Surrogate-model predictions

zinc-blende CdTe (space group F-43m), single W atom replacing Cd and a single Cd vacancy on neighbouring sites / estimated HSE06 (remark: shallow levels aren't counted) / ε(0/-1) above the valence band maximum: 1.16 eV
wurtzite ZnO, S occupying one O site next to an interstitial C atom / surrogate HSE06 / binding energy (positive if they attract) (S_O(0) + C_i(0) → S_O–C_i(0)): 0.01 eV
zinc-blende AlAs, F interstitial directly beside the Li-on-Al substitution / ML-HSE06 (remark: shallow levels aren't counted) / ε(0/-1) referenced to the valence band edge: 0.52 eV
NiSi2, Se_Si + V_Si complex, fluorite-type / ML-estimated r2SCAN / kinetic barrier to long-range diffusion: 1.6 eV
rutile SnO2, nearest-neighbor pair of a Mn_i interstitial and Sn on the O site / estimated HSE06 / binding energy in the neutral charge state: 1.27 eV
Cu2O (space group Pn-3m), complex of arsenic substituting for oxygen and titanium substituting for copper / estimated HSE06 / binding energy (positive if they attract) (between neutral defects): 2.11 eV
HfZrO4 (space group Pc), Sc_Hf-F_i pair, an ordered alloy / ML-HSE06 / defect-pair binding energy for Sc_Hf(-1) + F_i(-1) → Sc_Hf–F_i(-2): 0.03 eV
monoclinic ZrO2 (space group P21/c), substitutional Be on the Zr sublattice next to an extra, interstitial Fe atom / ML-estimated HSE06 / binding energy evaluated at mid-gap: 2.02 eV
bromellite (BeO), extra K atom between lattice sites with one Nb atom in place of a host Be atom as its nearest neighbour / estimated HSE06 / binding energy (attraction positive) for Nb_Be(+2) + K_i(+1) → Nb_Be–K_i(+3): -1.15 eV
polar orthorhombic HfO2, Be on the Hf site paired with In on the Hf site / ML-predicted HSE06 / charge-neutral pair binding energy: 1.26 eV
beta-Ga2O3 (space group C2/m), complex of magnesium on the gallium site and a carbon atom at an interstitial site / surrogate HSE06 (remark: shallow levels aren't counted) / +1/0 level below the conduction band minimum: 1.32 eV
zinc-blende GaAs, germanium on the gallium site next to zinc replacing a gallium atom / surrogate HSE06 / binding energy (positive if they attract) (between neutral defects): 1.64 eV